Estimates, from a fitted model

# ML-estimated elastic constant c11 [GPa]; ML-estimated bulk modulus [GPa]; ML-estimated thermal conductivity λ [W m⁻¹ K⁻¹]; ML-estimated Debye θ [kelvins]; ML-estimated heat of formation [eV/atom]
dysprosium rhodium manganese nitride DyRh2Mn2N: 250 150 11 322 -0.73
Cd1.45In1.1Sn0.45S3.85Se0.15: 67 48 1.4 224 -0.71
neodymium nickel hydride NdNi4H: 201 140 23 359 -0.34
intermetallic Fe4.78Ni2.22: 143 120 66 385 -0.01
Ca0.081Y0.06Zn0.069Ga1.84Fe2.925Si3O12: 293 180 3.5 633 -2.47
Mg0.25Rh0.75: 237 180 44 368 -0.23
C2 Ge1 Hf3 Sn1 Zn2: 250 130 19 335 -0.60
hafnium thulium oxide Hf0.92Tm0.08O1.909: 374 190 3.8 455 -3.89
C0.9975Ge0.0025 (No. 227): 1086 450 2000 2219 -0.03
S3 Sn1: 72 28 2.8 239 -0.49
Ca12Ni6Si: 61 37 7.0 263 -0.23
Cl6 Cs1 Fe1 Pd1 Rb1: 28.1 18 0.75 161 -1.51
holmium titanium carbide Ho0.05Ti0.95C: 496 240 31 873 -0.94
sodium cesium chromium oxide NaCs3Cr2O8: 52 28 1.3 234 -2.10
C1 S1: 7.0 4.1 7.1 137 0.37
YbAl2Sb2I12Cl3: 16.9 11 0.44 103 -0.88
W3Ge: 525 290 33 411 0.00
europium cobalt oxide Eu2CoO6: 176 110 3.8 342 -2.35
Ge1 Ir3: 429 300 6.0 276 -0.18
zinc cobalt germanide Zn9.7755Co2.66Ge0.5145: 189 110 20 357 -0.13
LuGa2Ni2N: 244 160 24 317 -0.74
Rb2SnSe3Cl3: 23.9 15 0.61 152 -1.22
intermetallic Ca7Tl13: 62 36 23 164 -0.38
intermetallic IrPt3: 376 290 53 271 0.06